Estimates for ideal, clean interfaces

cubic Pt(110) deposited on tetragonal Sm$_2$O$_2$Te(101) by ML-predicted r2SCAN+rVV10 (remark: this method failed a lab check: work of separation) => work of separation 2 J/m²
cubic YB$_{12}$(110) deposited on cubic YIr$_2$(110) by ML-predicted r2SCAN+rVV10 => work of separation 4.7 J/m²
Pm-3m ScAl3(100) on I4/mmm Bi2O2Se(101) by ML-predicted r2SCAN+rVV10 (remark: this method failed a lab check: work of separation) => work of separation 1.3 J/m²
P-1 HfZrO4(101) [baddeleyite (-101)] on R-3m NaTmS2(0001) by ML-predicted r2SCAN+rVV10 => work of separation 0.8 J/m²
hexagonal NiAs(10$\bar{1}$0) deposited on orthorhombic Mo$_2$C(010) by ML-predicted r2SCAN+rVV10 => work of separation 2.8 J/m²
Fd-3m ZnRh2O4(110) on Pm-3m CsBr(110) by ML-predicted r2SCAN+rVV10 => work of separation 1.1 J/m²
tetragonal Ir$_3$Si(001) deposited on monoclinic ZrSe$_3$(001) by ML-predicted r2SCAN+rVV10 (remark: this method failed a lab check: work of separation) => work of separation 1.7 J/m²
Pnma SrHfO3(010) on R-3 CaSnO3(01-12) by ML-predicted r2SCAN+rVV10 => work of separation 2.7 J/m²
hexagonal Zr$_5$Si$_3$(0001) deposited on cubic InP(111)B by ML-predicted r2SCAN+rVV10 (remark: this method failed a lab check: work of separation) => work of separation 3 J/m²
Im-3m Mo(110) on Pnma SrRuO3(010) by ML-predicted r2SCAN+rVV10 => work of separation 4.3 J/m²
Fm-3m Cs2ZrCl6(111) on Fd-3m ZnAl2S4(111) by ML-predicted r2SCAN+rVV10 => work of separation 0.6 J/m²
cubic SmRh(111) deposited on tetragonal TiAlN$_2$(110) [rock salt (100)] by ML-predicted r2SCAN+rVV10 => work of separation 2.2 J/m²
Pm-3m ScPt3(111) on I4/mcm CuAl2(110) by ML-predicted r2SCAN+rVV10 => work of separation 3.9 J/m²
cubic Nb$_3$Te(110) deposited on cubic RuAl(110) by ML-predicted r2SCAN+rVV10 => work of separation 4.7 J/m²
V(110)/SiC(10$\bar{1}$0) (4H type) interface by ML-predicted r2SCAN+rVV10 (remark: this method failed its lab check) => work of separation 4.5 J/m²
cubic Ag(100) deposited on tetragonal YSi$_2$(101) by ML-predicted r2SCAN+rVV10 => work of separation 1.9 J/m²
hexagonal Ti$_2$GaN(0001) deposited on hexagonal NbGe$_2$(0001) by ML-predicted r2SCAN+rVV10 => work of separation 5.5 J/m²
cubic FeNi$_3$(111) deposited on tetragonal AuBr(001) by ML-predicted r2SCAN+rVV10 (remark: this method failed a lab check: work of separation) => work of separation 0.6 J/m²
orthorhombic IrSi(011) deposited on hexagonal Ti$_3$Al(10$\bar{1}$0) by ML-predicted r2SCAN+rVV10 => work of separation 4.1 J/m²
La(001)/TaN-ended TaN(11$\bar{2}$1) (ε-TaN type) interface by ML-predicted r2SCAN+rVV10 (remark: this method has passed no lab check, and failed one on pairs that react) => work of separation 2.9 J/m²
orthorhombic ZrGe$_2$(010) deposited on monoclinic AlNbO$_4$(20$\bar{1}$) by ML-predicted r2SCAN+rVV10 (remark: this method failed a lab check: work of separation) => work of separation 0.7 J/m²
P6222 NbGe2(0001) on Ima2 Ba2In2O5(100) by ML-predicted r2SCAN+rVV10 (remark: this method failed a lab check: work of separation) => work of separation 2.2 J/m²
Ca(111) on IrO2(101) (rutile structure) by ML-predicted r2SCAN+rVV10 (remark: this method has passed no lab check, and failed one on pairs that react) => work of separation 3.9 J/m²
Ni(001)/Re-ended rhenium diboride-type ReB$_2$(0001) interface by ML-predicted r2SCAN+rVV10 (remark: this method has passed no lab check, and failed one on pairs that react) => work of separation 5.6 J/m²